Estimates for ideal, clean interfaces

Compound, Functional, Remark, Result
niobium iron antimonide (110) [F-43m]/molybdenum disulfide (0001) [R3m] interface, estimated r2SCAN+rVV10, -, interface separation energy 0.75 J/m^2
Hf(0001) on O-ended PdCoO2(0001) (delafossite structure), estimated r2SCAN+rVV10, "this method has passed no lab check, and failed one on pairs that react", work of interfacial separation per unit area 6.1 J/m^2
Pnma NiGe(101) on R-3m RbDyS2(0001), estimated r2SCAN+rVV10, this method failed a lab check: work of separation, interface separation energy 0.38 J/m^2
LaPt2(110) [Fd-3m]/molybdenum disulfide (0001) [P6_3/mmc] interface, estimated r2SCAN+rVV10, this method failed a lab check: work of separation, interface separation energy 1.11 J/m^2
diniobium carbide (100) [Pnma]/HfIr3(100) [Pm-3m] interface, estimated r2SCAN+rVV10, -, interface separation energy 4.71 J/m^2
copper diselenide (010) [Pnnm]/scandium niobate (110) [P2/c] interface, estimated r2SCAN+rVV10, this method failed a lab check: work of separation, interface separation energy 0.5 J/m^2
aluminum(111) [Fm-3m]/chromium antimonide (0001) [P6_3/mmc] interface, estimated r2SCAN+rVV10, -, interface separation energy 2.16 J/m^2
InGaSb2(112) [P-4m2] [zincblende (110)]/barium indate (100) [Ima2] interface, estimated r2SCAN+rVV10, -, interface separation energy 1.95 J/m^2
Fm-3m Al(100) on Pm-3m MgAg(111), estimated r2SCAN+rVV10, -, interface separation energy 1.93 J/m^2
Pm-3m Cu3Au(100) on Fm-3m VH2(111), estimated r2SCAN+rVV10, -, interface separation energy 2.65 J/m^2
YZn(111) [Pm-3m]/GST124(0001) [R-3m] interface, estimated r2SCAN+rVV10, this method failed a lab check: work of separation, interface separation energy 2.59 J/m^2
P63mc ZnO(11-20) on P-3m1 CaZn2P2(10-11), estimated r2SCAN+rVV10, -, interface separation energy 1.25 J/m^2
triiron silicide (111) [Fm-3m]/ruthenium(0001) [P6_3/mmc] interface, estimated r2SCAN+rVV10, -, interface separation energy 4.42 J/m^2
strontium molybdate (001) [I4_1/a]/barium antimonate (10-12) [P-31m] interface, estimated r2SCAN+rVV10, -, interface separation energy 1.06 J/m^2
lanthanum stannate (100) [Fd-3m]/CZTS(100) [I-4] interface, estimated r2SCAN+rVV10, -, interface separation energy 1.12 J/m^2
samarium(0001) [P6_3/mmc]/alumina(0001) [R-3c] interface, estimated r2SCAN+rVV10, this method failed a lab check: work of separation, interface separation energy 1.86 J/m^2